1. AgMn2Pu2K15S14 [C2/m, monoclinic]: ML-HSE predicted band gap 1.6 eV
2. Rb4U3O10 [Cmmm]: ML-HSE predicted band gap 2.9 eV
3. SnIrAs [Pmn2_1, orthorhombic]: ML-HSE predicted band gap 0.0 eV
4. Cd3CaK4F12 [R-3m, rhombohedral]: ML-GW (G0W0 from r2SCAN) predicted band gap 8.1 eV